1. MgCaLiKP2 (space group P3m1): ML-r2SCAN cohesive energy 3.1 eV per atom
2. PtCu2Si (space group F-43m): ML-r2SCAN cohesive energy 4.8 eV per atom